Surrogate-model predictions

- ZrO2 (P42/nmc), interstitial Pt atoms [+2], tetragonal: ML-estimated HSE06 energy barrier for diffusion (excluding formation) 1.99 eV
- TaC, Pt_C + V_C complex, rock-salt: ML-estimated r2SCAN diffusion barrier 3.92 eV
- zinc-blende InP, H_int [-1]: ML-HSE06 rate-limiting migration barrier 1.12 eV
- 4H-carborundum (#186), vacancy-mediated vanadium diffusion on the carbon sublattice, 2+ charge state: estimated r²SCAN migration barrier 4.94 eV
- wurtzite GaN, Ni on interstitial sites in the +1 charge state: ML-r2SCAN migration barrier 0.82 eV
- In2O3 (Ia-3), Re migration by the interstitial mechanism, bixbyite, charge +2: ML-predicted r2SCAN activation energy for migration 1.76 eV
- Y3Al5O12 (Ia-3d), Br migration by the interstitial mechanism, garnet, charge +1: ML-estimated HSE06 migration barrier 1.11 eV
- GeO2 (P3121), interstitial B with charge +3, α-quartz: ML-predicted r2SCAN migration barrier 0.75 eV
- fluorite CaF2, Sn_int in the 0 charge state: ML-estimated HSE06 migration enthalpy 0.87 eV
- CdTe (F-43m), migration of interstitial N, zinc-blende, charge 0: ML-HSE06 kinetic barrier to long-range diffusion 0.91 eV
- bixbyite Y2O3, -1 state of P_int: ML-r2SCAN hopping barrier for long-range diffusion 1.31 eV
- rhombohedral YOF, Mn(i), q = +3: ML-predicted HSE06 kinetic barrier to long-range diffusion 1.74 eV
- BeO (P63mc), tungsten migration by the vacancy mechanism, wurtzite, on Be's site, paired with a vacancy of Be, charge -1: estimated r2SCAN activation energy for migration 2.74 eV
- ZrN, diffusing B interstitials, rock-salt: estimated r2SCAN kinetic barrier to long-range diffusion 1.58 eV
- CoSi2 (Fm-3m), vacancy-assisted W on Si sites (with V_Si), fluorite-type: ML-predicted r2SCAN diffusion barrier 2.3 eV
- SiGe (F-43m), interstitial Co diffusion, ordered zinc-blende, charge +1: surrogate HSE06 migration enthalpy 0.65 eV
- rutile TiO2, P in interstitial configuration with charge +1: ML-HSE06 hopping barrier for long-range diffusion 1.2 eV
- zinc-blende ZnS, +3 state of the As interstitial: ML-predicted HSE06 energy barrier for diffusion (excluding formation) 1.24 eV
- germanium, diffusing Ru interstitials carrying total charge +2: ML-predicted r2SCAN migration barrier 0.87 eV
- Al2O3 (R-3c), Co in interstitial configuration carrying total charge +2, corundum: surrogate r2SCAN rate-limiting migration barrier 3.22 eV
- Cu2O (Pn-3m), interstitial K in charge state +1, cuprite: ML-estimated r2SCAN rate-limiting migration barrier 0.25 eV
- BAs (F-43m), Nb migration by the interstitial mechanism, zinc-blende, charge +2: ML-predicted r2SCAN diffusion barrier 3.06 eV
- rhombohedral LaAlO3, diffusing Hf interstitials in the +4 charge state: surrogate r2SCAN energy barrier for diffusion (excluding formation) 2.82 eV
- Si, B atom at an interstitial site in the +3 charge state, diamond-cubic: estimated r2SCAN hopping barrier for long-range diffusion 0.6 eV